The following values are all machine-learning estimates of the named functional's results, rather than calculations or measurements. Some random noise has been added.

The entry for the Cl–Pd complex (Clᵢ–Pdᵢ) in cadmium telluride (CdTe) records the ML-HSE06 E_bind for neutral pair from neutral constituents (positive = bound) as about 1.29 eV.
Next is the vacancy–Zr complex (Vac_S–Zr_Mo) in molybdenite (MoS2) (P63/mmc, hexagonal), where ML-HSE06 puts the complex binding energy for neutral pair from neutral constituents (energy cost of separating the pair) at about 1.0 eV.
For the binding energy (positive if they attract) (between neutral defects) of the (Hᵢ–Bi_N) defect complex in h-BN (P6₃/mmc), ML-HSE06 yields 1.6 eV.
If you need the binding energy (positive if they attract) (between neutral defects) for the phosphorus-zinc pair (P(S)–Zn(i)) in 2H-WS2 (P6_3/mmc), ML-HSE06 gives about 2.2 eV.
Property: pairing energy (positive if bound) for neutral defects; system: Se on O's site next to interstitial vanadium in hexagonal La2O3 (P-3m1); ML-HSE06 value: 0.3 eV.
If you need the pair binding energy (neutral defects, > 0 is attractive) for the Nb–Si complex (Nb_Zn–Si_S) in zinc blende ZnS, ML-HSE06 gives 4.1 eV.
Applied to the B interstitial neighboring Se on the P site (Bᵢ–Se_P) in InP, ML-HSE06 gives the binding energy E_b (neutral defects, energy cost of separating the pair) as 0.5 eV.
When a vacancy of O next to P on Si's site in ZrSiO4 (I41/amd) is treated with ML-HSE06, the E_bind for neutral defects (positive if bound) is 1.05 eV.
ML-HSE06 binding energy (positive if they attract) (between neutral defects) for the Hf-H pair (Hf_Ga–H_i) in IGZO (P2/m, no. 10, ordered arrangement of the alloy atoms): 0.82 eV.
Entry for H on C's site next to Mo on Si's site in 3C-SiC (F-43m): ML-HSE06 binding energy of the complex (energy cost of separating the pair) for neutral pair from neutral constituents = about 1.7 eV.
The pair stabilization energy (energy saved by combining two neutral defects into a neutral complex) obtained with ML-HSE06 for the P-on-Se substitution immediately neighbouring substitutional Co on the Mo site in single-layer MoSe2 is about 1.0 eV.
